# Estimates from a network trained on simulations for materials that may not exist

| Crystal | Space group | System | Method | Result |
|---|---|---|---|---|
| CsHo7ZnS7F10 | P63mc | at 300 K | ML-r2SCAN | κ_lat without phonon-isotope scattering 1.63 W m⁻¹ K⁻¹ |
| Sc2In3RhS9 | R3m | at 300 K | ML-r2SCAN | κ_lat without phonon-isotope scattering 4.8 W m⁻¹ K⁻¹ |
| Al1 Cd2 Cs2 Ga1 Te6 | C2, #5 | - | ML-r2SCAN | mean κ_lat at 300 K with no phonon–isotope scattering (r2SCAN phonon BTE) 0.33 W m⁻¹ K⁻¹ |
| Al2 Cu2 Na1 S4 Te2 Tm1 | I2₁2₁2₁, #24 | - | ML-r2SCAN | mean κ_lat at 300 K with no phonon–isotope scattering (r2SCAN phonon BTE) 1.00 W m⁻¹ K⁻¹ |